Estimated by a model fitted to DFT

surrogate HSE06 run on monoclinic hafnium dioxide (P2_1/c), Ta-Mn pair (Ta_{Hf}–Mn_{i}) finished: binding energy (positive if they attract) (Ta_Hf(+1) + Mn_i(+4) → Ta_Hf–Mn_i(+5)) = -0.75 eV
ML-predicted HSE06 run on wurtzite gallium(III) nitride (P6_3mc), C-Ca pair (CN–CaGa) (remark: shallow levels aren't counted) finished: transition level below conduction band (0/-1) = 2.36 eV
estimated HSE06 run on sapphire (aluminium oxide), Be-Al pair (Be_{Al}–Al_{i}) (remark: shallow levels aren't counted) finished: transition level above valence band (+2/0) = 6.53 eV
surrogate HSE06 run on cubic indium(III) phosphide (F-43m), Cd-Ga pair (CdIn–GaP) finished: binding energy (positive if they attract) (between neutral defects) = 1.29 eV
ML-HSE06 run on C (carbon) (Fd-3m), La-Be pair (La_{C}–Be_{i}) finished: binding energy (positive if they attract) (Fermi level at mid-gap) = 2.38 eV
estimated HSE06 run on InGaZnO4 (P2/m), Mg on Zn's site next to Sc on Zn's site, an ordered alloy finished: binding energy (positive if they attract) (between neutral defects) = 0.05 eV
ML-estimated HSE06 run on Ge (germanium) (Fd-3m), diffusion of Ge-site Pd via Ge vacancies, diamond-cubic, q=-1 finished: migration barrier = 0.9 eV
surrogate HSE06 run on β-Ga2O3 (C2/m), Ca on Ga's site next to Cu on Ga's site finished: binding energy (positive if they attract) (Ca_Ga(0) + Cu_Ga(0) → Ca_Ga–Cu_Ga(0)) = 0.66 eV
ML-HSE06 run on bixbyite indium sesquioxide (Ia-3), Mg-S pair (MgIn–SO) finished: binding energy (positive if they attract) (between neutral defects) = 1.2 eV
estimated HSE06 run on CaF2 (Fm-3m), Hf migration by the vacancy mechanism, fluorite-type, on Ca's site, paired with a vacancy of Ca, charge -2 finished: migration barrier = 2.45 eV
ML-HSE06 run on 4H-carborundum, Ti-Co pair (Ti_{C}–Co_{i}) finished: binding energy (positive if they attract) (Ti_C(+1) + Co_i(+1) → Ti_C–Co_i(+2)) = 0.65 eV
ML-predicted HSE06 run on diamond cubic Si (Fd-3m), Mg on Si's site next to interstitial Na finished: binding energy (positive if they attract) (Mg_Si(-1) + Na_i(+1) → Mg_Si–Na_i(0)) = 0.79 eV
surrogate r2SCAN run on ZrO2 (zirconium oxide) (P4_2/nmc), Co_{i} migration, tetragonal, q=+2 finished: migration barrier = 2.22 eV
ML-HSE06 run on hafnon (hafnium orthosilicate), Mg-Zn pair (MgSi–ZnHf) finished: binding energy (positive if they attract) (Mg_Si(-2) + Zn_Hf(-2) → Mg_Si–Zn_Hf(-4)) = -1.3 eV
ML-HSE06 run on rock salt magnesia, Ba-Hf pair (BaMg–HfMg) (remark: shallow levels aren't counted) finished: transition level above valence band (+2/+1) = 5.23 eV
ML-predicted r2SCAN run on LiTaO3 (lithium metatantalate) (R3c), N_{i} migration, rhombohedral, q=-1 finished: migration barrier = 0.99 eV
estimated HSE06 run on w-aluminium nitride, Fe-Ti pair (FeAl–TiAl) finished: binding energy (positive if they attract) (Fe_Al(-1) + Ti_Al(-1) → Fe_Al–Ti_Al(-2)) = -0.17 eV
ML-HSE06 run on molybdenite (molybdenum(IV) sulfide) (P6_3/mmc), La-Zr pair (LaMo–ZrMo) (remark: shallow levels aren't counted) finished: transition level above valence band (-2/-3) = 1.25 eV
ML-estimated HSE06 run on sinoite (disilicon dinitride oxide), As-P pair (AsSi–PSi) finished: binding energy (positive if they attract) (between neutral defects) = 3.34 eV
ML-estimated r2SCAN run on SiO2 (silicon dioxide) (P3_221), diffusion of O-site F via O vacancies, α-quartz, q=+3 finished: migration barrier = 3.2 eV
estimated HSE06 run on GaSb (gallium(III) antimonide) (F-43m), Sr_{i} migration, zinc-blende, q=+2 finished: migration barrier = 1.42 eV
estimated HSE06 run on α-quartz GeO2 (P3121), Y on Ge's site next to interstitial Co (remark: shallow levels aren't counted) finished: transition level above valence band (+2/+1) = 0.66 eV
estimated HSE06 run on wurtzite zinc(II) oxide, Li-Ta pair (LiZn–TaZn) (remark: shallow levels aren't counted) finished: transition level above valence band (+2/+1) = 2.2 eV
ML-r2SCAN run on Y2O3 (Ia-3), Si migration by the interstitial mechanism, bixbyite, charge -2 finished: migration barrier = 1.56 eV
surrogate HSE06 run on BN (F-43m), Zn on B's site next to a vacancy of B (remark: shallow levels aren't counted) finished: transition level above valence band (0/-1) = 1.73 eV
ML-predicted HSE06 run on GaAs (gallium(III) arsenide) (F-43m), C_{i} migration, zinc-blende, q=+2 finished: migration barrier = 0.98 eV
ML-predicted r2SCAN run on ZnS (zinc(II) sulfide) (F-43m), diffusion of Zn-site Sn via Zn vacancies, zinc-blende, q=0 finished: migration barrier = 1.65 eV
ML-HSE06 run on hexagonal lanthanum(III) oxide, Zn-Mn pair (Zn_{La}–Mn_{i}) finished: binding energy (positive if they attract) (Zn_La(-1) + Mn_i(+2) → Zn_La–Mn_i(+1)) = 1.34 eV
estimated HSE06 run on beta-trisilicon tetranitride, Mg-Te pair (MgSi–TeN) finished: binding energy (positive if they attract) (Mg_Si(0) + Te_N(+2) → Mg_Si–Te_N(+2)) = 4.1 eV